Surrogate-model predictions for known or invented materials (not calculations).

Calculations on Th3BeCdO8 (C2/m) with ML-HSE06 yield a clamped-ion dielectric permittivity ε(∞) of 4.16.